ML estimates (not calculations):

[ML-HSEsol] Sr2GeTe4 (space group P2_1/c, #14): density = 5.21 g/cm³
[ML-DFT (r2SCAN)] SmGa2 (space group P6/mmm, #191): reflectance (450 nm) = 42.4 %
[ML-DFT (r2SCAN)] TlBa3N3 (space group P6_3/m, #176): hole mass (along c) = 1.28 m_e
[ML-r²SCAN and r²SCAN+rVV10] Rb3TaS4 (space group Pnma, #62): electronic polarisability = 27.3 Å³ per formula unit